Estimated by a model fitted to DFT

ML-HSE06 run on wurtzite GaN (P63mc), Al on Ga's site next to Ni on Ga's site finished: binding energy for E_F at midgap (positive = bound) = -0.03 eV
estimated r²SCAN run on AlAs (F-43m), Zn migration by the interstitial mechanism, zinc-blende, charge +2 finished: migration barrier = 0.51 eV
ML-predicted r²SCAN run on SiC (P63mc), vacancy-assisted diffusion of substitutional W on Si sites, 4H, 1+ charge state finished: migration barrier = 5.22 eV
ML-HSE06 run on α-quartz SiO2, v_{O}–F_{i} center (remark: shallow levels aren't counted) finished: (1+/1-) charge transition level above the VBM = 4.61 eV
estimated HSE06 run on monoclinic HfO2, C_{O}–Li_{Hf} center finished: binding energy for C_{O} (q = +6) + Li_{Hf} (q = -1) ⇌ (C_{O}–Li_{Hf}) (q = +5) (positive = bound) = 4.37 eV
ML-estimated HSE06 run on 2H-MoS2 (P63/mmc), Ag_{Mo}–C_{S} center (remark: shallow levels aren't counted) finished: (1-/2-) charge transition level above the VBM = 1.03 eV
ML-predicted HSE06 run on YF3 (Pnma), As interstitial migration, orthorhombic, 5+ charge state finished: migration barrier = 2.21 eV
estimated HSE06 run on zinc-blende GaP (F-43m), Be_{Ga}–Te_{P} center finished: binding energy for E_F at midgap (positive = bound) = 0.7 eV
ML-estimated HSE06 run on 2H-WSe2, Zn_{W}–Fe_{i} center (remark: shallow levels aren't counted) finished: (1+/0) charge transition level above the VBM = 0.14 eV
estimated HSE06 run on 2H-WS2 (P63/mmc), Ga_{W}–Ta_{W} center (remark: shallow levels aren't counted) finished: (2-/3-) charge transition level above the VBM = 1.04 eV
estimated HSE06 run on Si-I, Cl_{Si}–H_{i} center (remark: shallow levels aren't counted) finished: (2+/1+) charge transition level above the VBM = 0.62 eV
ML-estimated HSE06 run on cubic diamond (C), Be_{C}–Li_{i} center (remark: shallow levels aren't counted) finished: (1+/0) charge transition level above the VBM = 0.37 eV
surrogate HSE06 run on sinoite (Si2N2O), C_{O}–Te_{O} center (remark: shallow levels aren't counted) finished: (2+/1+) charge transition level above the VBM = 0.87 eV
ML-r²SCAN run on SnO2 (P42/mnm), Mo interstitial migration, rutile, 6+ charge state finished: migration barrier = 1.34 eV
estimated HSE06 run on zinc-blende ZnSe (F-43m), Lu_{Zn}–Si_{Se} center finished: binding energy for Lu_{Zn} (q = +1) + Si_{Se} (q = -2) ⇌ (Lu_{Zn}–Si_{Se}) (q = -1) (positive = bound) = 1.07 eV
surrogate HSE06 run on cubic In2O3, Al_{In}–S_{O} center (remark: shallow levels aren't counted) finished: (6+/4+) charge transition level above the VBM = 0.69 eV
estimated HSE06 run on InGaZnO4 (P2/m), Hf_{Ga}–Sb_{Zn} center, chemically ordered alloy finished: binding energy for Hf_{Ga} (q = +1) + Sb_{Zn} (q = +3) ⇌ (Hf_{Ga}–Sb_{Zn}) (q = +4) (positive = bound) = -0.76 eV
ML-HSE06 run on ordered In0.5Ga0.5As (P-4m2), Mn interstitial migration, ordered zinc-blende, 1+ charge state finished: migration barrier = 0.46 eV
surrogate HSE06 run on AlN (P63mc), Hf interstitial migration, wurtzite, neutral charge state finished: migration barrier = 1.7 eV
estimated HSE06 run on monoclinic ZrO2, Sn_{Zr}–W_{Zr} center (remark: shallow levels aren't counted) finished: (2+/1+) charge transition level above the VBM = 3.03 eV
estimated r²SCAN run on TiO2 (I41/amd), H migration by the interstitial mechanism, anatase, charge -1 finished: migration barrier = 0.71 eV
ML-HSE06 run on ordered Hf0.5Zr0.5O2 (Pc), Si_{Hf}–O_{i} center, chemically ordered alloy finished: binding energy for Si_{Hf} (q = -1) + O_{i} (q = -2) ⇌ (Si_{Hf}–O_{i}) (q = -3) (positive = bound) = 0.31 eV
estimated HSE06 run on zinc-blende InP (F-43m), Be on In's site next to interstitial C (remark: shallow levels aren't counted) finished: (1+/0) charge transition level above the VBM = 0.98 eV
ML-estimated HSE06 run on rhombohedral LaAlO3, Y_{La}–Ni_{i} center finished: binding energy for Y_{La} (q = 0) + Ni_{i} (q = +4) ⇌ (Y_{La}–Ni_{i}) (q = +4) (positive = bound) = 0.44 eV